orthorhombic Ra2SrSe3 (Cmc2_1, no. 36) | ML-GW (G₀W₀@r2SCAN) | estimated band gap: 3.75 eV
ZnCd2Ni6Hg3Se12 (P1) | ML-DFT-HSE06 | estimated band gap: 1.17 eV
monoclinic Ag3Pd3IrO8 (C2/m, no. 12) | ML-DFT-HSE06 | estimated band gap: 0.25 eV
orthorhombic KInH2 (Cmcm, no. 63) | ML-evGW0 | estimated band gap: 2.02 eV
triclinic Rb2NaAlGeS5 (P1, no. 1) | ML-DFT-HSE06 | estimated band gap: 3.81 eV
cubic NbMn5Bi8 (F-43m, no. 216) | ML-DFT-HSE06 | estimated band gap: 0.00 eV
C22Li16Cd2Bi6O8 (P-1) | ML-DFT-HSE06 | estimated band gap: 0.15 eV
monoclinic Co2SnAs (P2_1/m, no. 11) | ML-DFT-HSE06 | estimated band gap: 0.00 eV
monoclinic CsRb3In2Br6 (C2/m, no. 12) | ML-DFT-HSE06 | estimated band gap: 3.88 eV
Y3Si2O8Cl (Pnma) | ML-GW (G₀W₀@HSE06) | estimated band gap: 8.03 eV
monoclinic Np2TiF8 (P2/c, no. 13) | ML-DFT-HSE06 | estimated band gap: 2.17 eV
KRh2Sb2 (R-3m) | ML-DFT-HSE06 | estimated band gap: 0.00 eV
monoclinic LiPoO2Br (P2_1/m, no. 11) | ML-DFT-HSE06 | estimated band gap: 4.06 eV
monoclinic RbCrUO6(NO3) (P2_1/c, no. 14) | ML-DFT-HSE06 | estimated band gap: 3.99 eV
orthorhombic zinc metaborate (ZnB2O4) (Pbcn, no. 60) | ML-DD-r2SCANH | estimated band gap: 8.11 eV
rhombohedral Co2Al3Ti(PO4)6 (R3, no. 146) | ML-DFT-HSE06 | estimated band gap: 2.83 eV
neodymium hafnate pyrochlore | ML-DFT-HSE06 (remark: 4f levels left out) | estimated band gap: 5.45 eV
tetragonal LuHfO4 (I4_1/amd, no. 141) | ML-DFT-HSE06 | estimated band gap: 0.07 eV
tetragonal gallium niobate (GaNbO4) (I4_1md, no. 109) | ML-DFT-HSE06 | estimated band gap: 3.58 eV
rhombohedral Rb3TaPo3Te (R3m, no. 160) | ML-DFT-HSE06 | estimated band gap: 1.84 eV
orthorhombic CdSiSbP (I2_12_12_1, no. 24) | ML-GW (G₀W₀@HSE06) | estimated band gap: 1.39 eV
orthorhombic Pb3GaN3 (Cmme, no. 67) | ML-DD-r2SCANH with spin-orbit coupling | estimated band gap: 0.92 eV
monoclinic AgTaOI4 (C2, no. 5) | ML-DFT-HSE06 | estimated band gap: 1.52 eV
triclinic Li2AgBr3O9 (P-1, no. 2) | ML-DFT-HSE06 | estimated band gap: 3.98 eV
K2Ca3I8 (C2/m) | ML-DFT-HSE06 | estimated band gap: 5.08 eV
orthorhombic Hg2CdTe2S (Cmc2_1, no. 36) | ML-G0W0 with spin-orbit coupling | estimated band gap: 0.43 eV
rhombohedral AgPbHfNbO6 (R3, no. 146) | ML-DFT-HSE06 | estimated band gap: 3.67 eV
Zn2BeCl6 (Cmmm) | ML-DFT-HSE06 | estimated band gap: 5.64 eV
cubic LaAl31N32 (P-43m, no. 215) | ML-DFT-HSE06 | estimated band gap: 4.27 eV
triclinic Li4CdSn2TeS6 (P-1, no. 2) | ML-DFT-HSE06 | estimated band gap: 2.81 eV
tetragonal potassium tetraperoxotantalate (K3Ta(O2)4) (I-42m, no. 121) | ML-DFT-HSE06 | estimated band gap: 5.35 eV
NaTl2YBr6 (P21/c) | ML-DFT-HSE06 | estimated band gap: 4.67 eV